Neural-network predictions for materials that may not exist (not first-principles results):

ML-r2SCAN run on CoCa2 in I4/mcm finished: shear modulus G = 17.7 GPa
ML-PBEsol run on Sc5Al3Zn15Au12 in P4/m finished: shear modulus G = 34.8 GPa
ML-r²SCAN with HSE06 band edges run on Pd5B2 deposited on InAlP2(001) (remark: this method failed a lab check) finished: n-type barrier height = 1.21 eV
ML-r²SCAN+rVV10 run on amorphous Ge53Sb18S29 (remark: a learned potential made the glass) finished: Young's modulus E = 47.5 GPa
ML-r2SCAN run on PdIr3ReAl in P2/m, #10 finished: Drude plasma frequency = 5.06 eV
ML-r²SCAN+rVV10 run on Zn(0001) on Mo2B(101) (CuAl2 structure) (remark: this method failed a lab check) finished: ideal work of separation = 3.14 J/m²
ML-r2SCAN run on Cu4LaSr8Ba2 in C2/m, #12 finished: predicted band gap Eg = 0.00 eV
an ML model of a dielectric-dependent hybrid+SOC run on interface of Ba0.5Sr0.5HfO3 with Ba0.5Pb0.5Sn0.25Ti0.75O3, (001) orientation, at the in-plane lattice constant of SrHf0.25Ti0.75O3 (remark: this method failed a lab check) finished: valence band offset Ev(Ba0.5Sr0.5HfO3) − Ev(Ba0.5Pb0.5Sn0.25Ti0.75O3) = -1.07 eV